Surrogate-model predictions

Pt(111)/Ta<sub>2</sub>C(01−12) (anti-CdI2 type); ML-r2SCAN+rVV10 (remark: this method has passed no lab check, and failed one on pairs that react); work of separation 5.04 J/m²
NbSi<sub>2</sub>(10-10)/Fe<sub>3</sub>Al(110) interface; ML-r2SCAN+rVV10; work of separation 3.56 J/m²